Approximate values from a learned model for real and hypothetical materials (not first-principles results)

[ML-DFT (r2SCAN)] LiLu2AgMg8S12 (C2, #5): cohesive energy = 4.28 eV/atom
[ML-DFT (r2SCAN)] ScMg2Se (Cmcm, #63): cohesive energy = 3.28 eV/atom
[ML-DFT (r2SCAN)] La2SiO (P3121): cohesive energy = 5.78 eV/atom
[ML-DFT (r2SCAN)] Zn3CuRuO6 (C2/c, #15): cohesive energy = 4.15 eV/atom